Estimates, from a fitted model

# ML-estimated bulk modulus [GPa]
TlNb2C: 170
YbInRh5: 180
La3Fe5O12: 140
Al2.01SiO4.43F1.47H0.53: 150
Ta0.6W0.4B: 330
Al0.76Zr0.04Co6.32W0.88: 210
KCo3Te3: 28
PrMg0.93Ga0.07O3: 150
B6S (Pmna): 180
NbPdGe: 180
Fe3BiO6: 110
Be2SiH2O5: 70
CdLa2Se4: 60
V7Fe: 180
SrNiSi2O6: 110
Ni2Mo3In0.45N0.55: 280